Surrogate-model predictions

1. monoclinic HfO2 (space group P21/c), one Na atom in an interstitial position with the Sn_Hf substitutional defect as its nearest neighbour: ML-HSE06 complex binding energy for total charge +1 0.19 eV